Task: estimate the ML-DFT-r2SCAN result for AuPdZn₆ [#187].
Answer: reflectance (dip in reflectance) 53 %

Task: estimate the ML-DFT-r2SCAN result for PuRh [#166].
Answer: reflectance (dip in reflectance) 51 %

Task: estimate the ML-DFT-r2SCAN result for MgY₂ [#194].
Answer: reflectance (dip in reflectance) 46 %

Task: estimate the ML-DFT-r2SCAN result for Au₄ScSn₃Sr₂ [#115].
Answer: reflectance (dip in reflectance) 47 %

Q: What does ML-DFT-r2SCAN give for CNi₂Si₂Sr [#139]?
A: The reflectance (dip in reflectance) is 36 %.

Q: What does ML-DFT-r2SCAN give for Ge₈La₄Sn [#35]?
A: The reflectance (dip in reflectance) is 49 %.

Task: estimate the ML-r2SCAN+rVV10 result for YRu [R-3m].
Answer: reflectance (dip in reflectance) 51 %

Q: What does ML-DFT-r2SCAN give for LaPdPtSi [#129]?
A: The reflectance (dip in reflectance) is 37 %.

Task: estimate the ML-DFT-r2SCAN result for AuPd₃Y₄ [#25].
Answer: reflectance (dip in reflectance) 42 %

Q: What does ML-DFT-r2SCAN give for AlMg₆Sn [#123]?
A: The reflectance (dip in reflectance) is 74 %.

Q: What does ML-DFT-r2SCAN give for GaSiSr₂ [#38]?
A: The reflectance (dip in reflectance) is 38 %.

Task: estimate the ML-DFT-r2SCAN result for FeGa₂Mg₅Rh₂Sn₄ [#156].
Answer: reflectance (dip in reflectance) 48 %

Q: What does ML-DFT-r2SCAN give for CoInRuSi [#216]?
A: The reflectance (dip in reflectance) is 41 %.

Q: What does ML-DFT-r2SCAN give for AuGe₄Rh₃Sr₂ [#115]?
A: The reflectance (dip in reflectance) is 39 %.

Q: What does ML-DFT-r2SCAN give for SnSr₃ [#221]?
A: The reflectance (dip in reflectance) is 43 %.

Task: estimate the ML-DFT-r2SCAN result for Au₂Ga₂Sr₃ [#71].
Answer: reflectance (dip in reflectance) 46 %